Estimates, from a fitted model

For each compound: ML-estimated lattice thermal conductivity [W/(m K)]; ML-estimated Young's modulus E [GPa]; ML-estimated highest zone-center phonon frequency [cm^-1]; ML-estimated thermal conductivity [W/(cm K)]; ML-estimated formation enthalpy [eV per atom]
GeSeS: 2.84 30 407 0.0322 -0.40
GeAsTe$_3$: 0.78 40 292 0.0082 -0.09
potassium indium silver telluride (K$_{0.1}$InAg$_{0.9}$Te$_2$): 0.498 37 173 0.0065 -0.35
europium aluminum antimonide (Eu$_5$Al$_2$Sb$_6$): 1.15 58 249 0.0125 -1.0
Yb0.12Nb0.68FeSb: 4.33 180 295 0.0427 -0.33
nickel manganese gallium sulfide (Ni$_{0.5}$Mn$_{1.5}$Ga$_2$S$_5$) (P$\bar{3}$m1, No. 164): 5.3 62 448 0.0335 -0.9
copper indium zinc telluride (Cu$_{0.93}$InZn$_{0.07}$Te$_2$): 3.35 51 183 0.0331 -0.33
ZrTe1.81Se0.19: 2.34 50 230 0.0211 -1.1
As$_2$Ca$_2$Mn: 2.90 78 272 0.0281 -1.1
AsBiTe$_3$: 0.78 50 170 0.0100 -0.10
strontium gallium antimonide (Sr$_5$Ga$_2$Sb$_6$): 0.96 56 199 0.0109 -0.9
ytterbium iron ruthenium antimonide (Yb$_{0.94}$Fe$_{3.8}$Ru$_{0.2}$Sb$_{12.07}$): 1.19 130 263 0.0141 -0.19
silver indium zinc selenide (Ag$_{0.92}$InZn$_{0.08}$Se$_2$): 0.420 39 224 0.0078 -0.47
SrCd6Ca2As6: 1.79 78 194 0.0209 -0.68
LiErBe$_3$Sn$_3$Ge$_4$: 2.85 80 497 0.158 -0.22
La2AlAs3: 2.32 90 323 0.0186 -1.3
Ga$_{0.9}$B$_{0.1}$N: 54 290 831 0.182 -0.73
Sb$_3$Sr$_2$Zn$_2$: 1.23 58 189 0.0134 -0.71
strontium lanthanum iron antimonide (Sr$_{0.178}$La$_{0.712}$Fe$_4$Sb$_{12.02}$): 1.43 140 251 0.0176 -0.21
CaZn2Bi2: 1.91 44 184 0.0209 -0.40
CdGa4Sb4Se: 6.1 72 242 0.0479 -0.29